Machine-learning estimates, not calculations

According to surrogate r2SCAN meta-GGA, Sb interstitial migration in bixbyite indium(III) oxide (space group Ia-3) (charge state +1) has a migration barrier of 1.09 eV.
At the ML-predicted HSE06 hybrid DFT level, the (Mn(Zn) + N(O)) complex in wurtzite zinc oxide (space group P63mc) (remark: shallow levels aren't counted) shows a trap level Et − Ev (0/−) of 2.11 eV.
At the ML-estimated HSE06 hybrid DFT level, the (La(Ga) + Cr(i)) complex in wurtzite gallium nitride (space group P63mc) shows an Eb for EF at the VBM (energy cost of separating the pair) of 0.15 eV.
At the ML-predicted HSE06 hybrid DFT level, Ge on Sc's site next to Sr on Sc's site in cubic Sc2O3 (space group Ia-3) shows an Eb for Ge(Sc)^{+} + Sr(Sc)^{-} -> (Ge(Sc)-Sr(Sc))^{0} (energy cost of separating the pair) of 0.6 eV.
At the estimated HSE06 hybrid DFT level, the (W(Hf) + Li(i)) complex in monoclinic hafnia (space group P21/c) (remark: shallow levels aren't counted) shows a trap depth Ec − Et (2+/+) of 2.42 eV.
According to estimated HSE06 hybrid DFT, the (Be(Zr) + Sc(Zr)) complex in baddeleyite (zirconium dioxide) (remark: shallow levels aren't counted) has a trap level Et − Ev (0/−) of 1.09 eV.
At the surrogate HSE06 hybrid DFT level, S on O's site next to Sb on Ga's site in β-Ga2O3 (space group C2/m) shows an Eb for S(O)^{0} + Sb(Ga)^{2+} -> (S(O)-Sb(Ga))^{2+} (energy cost of separating the pair) of -0.03 eV.
According to ML-predicted HSE06 hybrid DFT, the (Sb(Al) + Sn(Al)) complex in alpha-aluminum oxide (space group R-3c) has an Eb for EF at the VBM (energy cost of separating the pair) of -0.93 eV.
At the ML-estimated HSE06 hybrid DFT level, Ag on Zn's site next to interstitial O in zinc-blende ZnS (space group F-43m) shows an Eb for EF at midgap (energy cost of separating the pair) of 0.19 eV.
According to ML-estimated r2SCAN meta-GGA, In interstitial migration in zincblende cadmium telluride (space group F-43m) (charge state +1) has a migration barrier of 0.85 eV.
According to ML-estimated HSE06 hybrid DFT, the (Sb(C) + F(i)) complex in 4H-silicon carbide (remark: shallow levels aren't counted) has a trap level Et − Ev (2+/+) of 0.52 eV.
At the ML-predicted HSE06 hybrid DFT level, the (Te(Si) + Co(i)) complex in c-silicon (remark: shallow levels aren't counted) shows a trap level Et − Ev (+/0) of 1.1 eV.